Properties predicted by machine learning (not first-principles results).

ZnCrTiO4 (space group Imma); ML-r²SCAN; bulk modulus 191 GPa
amorphous Ge0.8Sc0.2O1.9 on 3C-SiC; ML-r2SCAN with hybrid band edges (remark: a learned potential made the glass; this method failed a lab check); electron barrier 1.00 eV
F5La2B12(11-23) (space group R-3m); ML-r²SCAN; work function 3.81 eV
BaMgGaAl2 (space group Imm2); ML-r²SCAN; plasma frequency 3.84 eV
Cu3Au (111)/scheelite-type hafnium germanate (001); ML-r2SCAN+rVV10 with HSE06 band edges; electron barrier 1.84 eV
lanthanum copper oxysulfide (001)/CaMg2Sb2 (0001) stack; ML-r2SCAN+rVV10 with HSE06 band edges; valence offset (film less substrate) -0.78 eV
La3Au(110) (space group Pm-3n); ML-r²SCAN; work function 2.78 eV
AgCuZnSiSe4 (space group I-4); ML-r2SCAN+rVV10; mean electron effective mass 0.129 m_e
KNb13O33 (space group P1); ML-HSE06; formation energy -2.75 eV/atom
film of copper dialuminide (110) on scandium(III) sulfide (001); ML-r2SCAN+rVV10 (remark: this method failed a lab check); work of separation 0.95 J/m²
Dy4S3Br6 (space group C2/c); ML-r2SCAN and r2SCAN+rVV10; electronic permittivity 4.46
Ti4Ir3 (space group P-1); ML-r²SCAN; plasma frequency 2.63 eV